Properties predicted by machine learning (not simulated directly)

crystal	symmetry	theory	bare plasma frequency ω_pl [eV]
Pb2TiO3	P4/mmm	ML-r2SCAN+U	4.45